MoSe2(0001) [P6_3/mmc] covered by BeO(10-10) [P6_3mc] / ML-r2SCAN+rVV10 (remark: this method failed a lab check) / interfacial work of separation: 0.37 J m-2
ZrVSi/Si(001) metal-semiconductor junction / ML-DFT-r2SCAN / interfacial energy γ: 0.81 J m-2
cadmium nickel tin oxide CdNiSnO4 (space group Imma) / ML-r2SCAN+U / hole mass: 2.22 m0
GaV/a-ZrO2 / ML-DFT-r2SCAN (remark: a learned potential made the glass; this method failed a lab check) / effective work function (EWF): 4.06 eV
KBi2SbO6 (space group R3) / ML-DFT-r2SCAN / hole mass: 5.0 m0
MgHfS3 (space group R-3), temperature: 300 / ML-DFT-r2SCAN / mean κ_lat at room temperature with no phonon–isotope scattering (r2SCAN phonon BTE): 4.4 W m⁻¹ K⁻¹
C7H18N2O6 (space group P2_1), neutral oxygen vacancy (VO), O-rich / ML-DFT-r2SCAN / formation energy E_f: 2.56 eV
TiZr/a-SiO2 / ML-DFT-r2SCAN (remark: a learned potential made the glass; this method failed a lab check) / effective work function (EWF): 3.69 eV
NbAs2(001) [C2/m] on an AlGaN2(010) [Pmc2_1] [wurtzite (10-10)] substrate, coincidence cell 3 / ML-r2SCAN+rVV10 with HSE06 band edges (remark: this method failed a lab check) / Ec − EF at the interface: 1.79 eV
TiN(001) on top of trigonal boria-type B2O3(01−11) / ML-r2SCAN+rVV10 (remark: this method failed a lab check) / interfacial work of separation: 0.40 J m-2
Ga(010) on top of rock salt-type NbC(001) / ML-r2SCAN+rVV10 (remark: this method failed a lab check) / interfacial work of separation: 1.56 J m-2
WBa/a-HfO2 / ML-DFT-r2SCAN (remark: a learned potential made the glass) / work of adhesion Wad for rigid separation: 2.23 J m-2
Sc3RhS6 (space group C2/c), (110) surface / ML-DFT-r2SCAN / ionization potential (IP): 5.84 eV
lanthanum cobalt ruthenium germanide La2CoRuGe2 (space group P-4m2) / ML-DFT-r2SCAN / formation enthalpy: -0.66 eV atom⁻¹
cesium sodium bromide CsNaBr2 (space group Cmcm), (001) face, from the bulk band edges / ML-DFT-HSE06 / ionization potential (IP): 6.74 eV
SrAl4S7 (space group Pmn21) / ML-r2SCAN, without spin-orbit coupling, over all directions / CBM effective mass: 0.63 m0